Rough figures, taken from calculations and perturbed at random

HfO2 (Pca21), Sr on Hf's site next to Ti on Hf's site by approximate HSE06 → (-3/-2) defect level above the top of the valence band 4.19 eV
theta-aluminum(III) oxide (C2/m), N_O–Si_Al pair by approximate HSE06 → (0/+1) defect level above the top of the valence band 1.92 eV
monoclinic zirconium(IV) oxide, La_Zr–La_Zr pair by approximate HSE06 (remark: the host may rearrange around La_Zr–La_Zr(0)) → (-2/0) defect level above the top of the valence band 0.97 eV
β-gallium sesquioxide (C2/m), Al_Ga–N_O pair by approximate HSE06 (remark: Al_Ga–N_O(+5) may not be converged; Al_Ga–N_O(+4) has rearranged away from the named sites; the host may rearrange around Al_Ga–N_O(+4); the host may rearrange around Al_Ga–N_O(+5)) → (+4/+5) defect level above the top of the valence band 0.62 eV